Machine-learning estimates, not calculations

estimated r2SCAN+rVV10 predicts that P6/mmm HfB2(10-11) on F-43m AgI(100) (remark: this method failed a lab check: work of separation) has an interface separation energy of 1.1 J m⁻².

estimated r2SCAN+rVV10 gives a film of CuAu(110) on TaN(10-11) [P-6m2] an interface separation energy of 3.8 J m⁻².

estimated r2SCAN+rVV10 predicts that a film of NdZn(110) on Ag2F(10-10) has an interface separation energy of 2.8 J m⁻².

estimated r2SCAN+rVV10 gives a film of FeCo(110) on Au(100) an interface separation energy of 3.4 J m⁻².

estimated r2SCAN+rVV10 predicts that a film of ScAl3(110) on P2O5(100) (remark: this method failed a lab check: work of separation) has an interface separation energy of 0.6 J m⁻².

estimated r2SCAN+rVV10 gives a film of Zr2Si(001) on KHoS2(0001) (remark: this method failed a lab check: work of separation) an interface separation energy of 0.4 J m⁻².

estimated r2SCAN+rVV10 gives a film of Cr3C2(100) on BaMoO4(001) (remark: this method failed a lab check: work of separation) an interface separation energy of 1.8 J m⁻².

estimated r2SCAN+rVV10 predicts that a film of NiSi2(110) on Ag(111) has an interface separation energy of 1.9 J m⁻².

estimated r2SCAN+rVV10 predicts that a film of SmRh(100) on Bi2Se3(0001) (remark: this method failed a lab check: work of separation) has an interface separation energy of 2.3 J m⁻².

estimated r2SCAN+rVV10 gives a film of LaCu2(0001) on Y2C(10-14) an interface separation energy of 2.4 J m⁻².

estimated r2SCAN+rVV10 predicts that a film of PtSn2(111) on PtSi(101) has an interface separation energy of 1.8 J m⁻².

estimated r2SCAN+rVV10 gives a film of tetragonal MoO2(100) on HfB2(0001) an interface separation energy of 4.4 J m⁻².

estimated r2SCAN+rVV10 gives a film of Ni2Ge(100) on BaZnOS(011) (remark: this method failed a lab check: work of separation) an interface separation energy of 1.3 J m⁻².

estimated r2SCAN+rVV10 predicts that a film of TaTe2(20-1) on Dy(10-11) has an interface separation energy of 2 J m⁻².

estimated r2SCAN+rVV10 predicts that a film of GeS(100) on RbAgO(110) has an interface separation energy of 0.4 J m⁻².

estimated r2SCAN+rVV10 gives a film of Nb2B3(010) on YPO4(100) (remark: this method failed a lab check: work of separation) an interface separation energy of 1.3 J m⁻².